Estimated by a model fitted to DFT

compound & space group & case & method & remark & result \\
\hline
HfSiO4 & I41/amd & Mn on Hf's site next to interstitial Co & surrogate HSE06 & shallow levels aren't counted & charge-state transition level (-/2-) referenced to the VBM 6 eV \\
corundum aluminum(III) oxide & - & interstitial Zr diffusion, charge state 0 & surrogate r2SCAN & - & migration barrier 2.15 eV \\
carbon & No. 227 & Al-F pair (Al_{C}–Fᵢ) & ML-HSE06 & shallow levels aren't counted & charge-state transition level (-/2-) under the CBM 2.1 eV \\
MgO & Fm-3m & Cd on Mg's site next to interstitial H & ML-estimated HSE06 & - & binding energy (Fermi level in the middle of the gap, positive means attraction) 0.23 eV \\
B4 zinc monoxide & - & Li-Te pair (Li_{Zn}–Te_{O}) & surrogate HSE06 & shallow levels aren't counted & charge-state transition level (0/-) referenced to the VBM 1.44 eV \\
Y3Al5O12 & Ia-3d & As migration by the vacancy mechanism, garnet, on O's site, paired with a vacancy of O, charge +1 & ML-r2SCAN & - & migration barrier 2.21 eV \\
wurtzite GaN & P63mc & interstitial Ga next to interstitial Ga & surrogate HSE06 & shallow levels aren't counted & charge-state transition level (+/0) referenced to the VBM 2.83 eV \\
2H-aluminium nitride & - & As-Sc pair (As_{N}–Sc_{Al}) & ML-estimated HSE06 & - & binding energy (Fermi level at the valence band maximum, positive means attraction) 0.66 eV \\